Estimates from a network trained on simulations for possibly hypothetical materials (not first-principles results).

ML-r2SCAN on a learned potential's paths predicts that Ga migration by the interstitial mechanism in Ga4SbP3 in Amm2 (charge: 3, path: the easiest) has a migration barrier Em of 0.5 eV.
ML-r2SCAN+rVV10 on a learned potential's paths predicts that O migration by the interstitial mechanism in MoO2 in R3m (path: the easiest) has a migration barrier Em of 0.6 eV.
ML-r2SCAN+U on a learned potential's paths gives Mg migration by the interstitial mechanism in MgRu2O4 in I41/a (charge: 2, path: the easiest) a migration barrier Em of 0.5 eV.
ML-HSE06 on a learned potential's paths gives diffusion of interstitial Co in Co2HgO3 in R-3m (ion charge: 2, path: the easiest) a migration barrier Em of 1.0 eV.
ML-r2SCAN on a learned potential's paths gives As migration by the vacancy mechanism in As in Fd-3m (path: the easiest) a migration barrier Em of 0.5 eV.
ML-r2SCAN on a learned potential's paths predicts that N migration by the vacancy mechanism in Ti15RuN8 in R-3m (path: the easiest) has a migration barrier Em of 3.1 eV.
ML-r2SCAN on a learned potential's paths gives O migration by the vacancy mechanism in Ba2Zr5Se6O6 in Fmmm (charge: -2, path: the easiest) a migration barrier Em of 1.1 eV.
ML-r2SCAN+rVV10 on a learned potential's paths gives diffusion of interstitial Se in Sn2CdAs3Se6S3 in R3m (path: the easiest) a migration barrier Em of 0.5 eV.
ML-r2SCAN on a learned potential's paths gives diffusion of interstitial Zn in ZnTi2N in P6_3/mmc (path: the easiest) a migration barrier Em of 0.1 eV.
ML-r2SCAN on a learned potential's paths predicts that H vacancy diffusion in LaHF10B2 in P2_1/m (ion charge: 1, path: the easiest) has a migration barrier Em of 1.4 eV.
ML-r2SCAN on a learned potential's paths gives Ba migration by the interstitial mechanism in Ba3Fe2O6 in I4/mmm (charge: 2, path: the easiest) a migration barrier Em of 0.8 eV.
ML-r2SCAN on a learned potential's paths predicts that diffusion of interstitial Sr in strontium metaniobate in Pbam (ion charge: 2, path: the easiest) has a migration barrier Em of 3.0 eV.
ML-HSE06 on a learned potential's paths predicts that Eu vacancy diffusion in HfEuSi3O9 in P-6c2 (ion charge: 2, path: the easiest) has a migration barrier Em of 2.2 eV.
ML-HSE06 on a learned potential's paths gives diffusion of interstitial K in K2CuN4O12 in P2_1/c (ion charge: 1, path: the easiest) a migration barrier Em of 0.5 eV.
ML-r2SCAN on a learned potential's paths gives O vacancy diffusion in HfMg2O4 in Fd-3m (ion charge: -2, path: the easiest) a migration barrier Em of 1.0 eV.
ML-r2SCAN+rVV10 on a learned potential's paths predicts that Sn vacancy diffusion in Sn4SrTe5 in I4 (ion charge: 2, path: the easiest) has a migration barrier Em of 1.1 eV.
ML-r2SCAN on a learned potential's paths predicts that Pd migration by the interstitial mechanism in PdS in P63/mmc (path: the easiest) has a migration barrier Em of 0.4 eV.
ML-HSE06 on a learned potential's paths predicts that Sr vacancy diffusion in double perovskite CdSr2TeO6 (ion charge: 2, path: the easiest) has a migration barrier Em of 2.6 eV.
ML-r2SCAN on a learned potential's paths gives Na vacancy diffusion in sodium orthotantalate in I-43m (ion charge: 1, path: the easiest) a migration barrier Em of 0.5 eV.
ML-r2SCAN on a learned potential's paths predicts that Ba migration by the vacancy mechanism in Ba2CdTeO6 in P21/c (charge: 2, path: the easiest) has a migration barrier Em of 2.7 eV.
ML-r2SCAN on a learned potential's paths gives Si vacancy diffusion in vanadium disilicide in R-3m (path: the easiest) a migration barrier Em of 0.4 eV.
ML-r2SCAN on a learned potential's paths gives Mn vacancy diffusion in manganese distannide in I4/mcm (path: the easiest) a migration barrier Em of 1.0 eV.
ML-r2SCAN on a learned potential's paths predicts that diffusion of interstitial Ge in Ba3Ge5 in Cmcm (path: the easiest) has a migration barrier Em of 0.7 eV.
ML-HSE06 on a learned potential's paths gives O vacancy diffusion in lutetium tantalate in C2/c (ion charge: -2, path: the easiest) a migration barrier Em of 0.8 eV.
ML-r2SCAN on a learned potential's paths gives Ca vacancy diffusion in calcium metavanadate in C2/m (ion charge: 2, path: the easiest) a migration barrier Em of 1.2 eV.
ML-r2SCAN on a learned potential's paths predicts that Bi vacancy diffusion in BiGa2In8 in C2/m (path: the easiest) has a migration barrier Em of 0.7 eV.
ML-r2SCAN on a learned potential's paths gives Ba migration by the vacancy mechanism in Cs2Ba in P63/mmc (path: the easiest) a migration barrier Em of 0.7 eV.
ML-HSE06 on a learned potential's paths predicts that Rb vacancy diffusion in CeRbSe2F in P2_1/m (ion charge: 1, path: the easiest) has a migration barrier Em of 0.6 eV.
ML-r2SCAN on a learned potential's paths gives diffusion of interstitial B in CuIr2B2 in I4/mmm (path: the easiest) a migration barrier Em of 1.0 eV.
ML-r2SCAN on a learned potential's paths predicts that diffusion of interstitial Pt in Pt3Ca in I4/mmm (path: the easiest) has a migration barrier Em of 0.8 eV.
ML-HSE06 on a learned potential's paths predicts that diffusion of interstitial Sc in scandium sesquisulfide in P6_3/m (ion charge: 1, path: the easiest) has a migration barrier Em of 2.1 eV.
ML-r2SCAN on a learned potential's paths gives Al vacancy diffusion in Al2Lu3LaO9 in Pm-3m (ion charge: 2, path: the easiest) a migration barrier Em of 2.9 eV.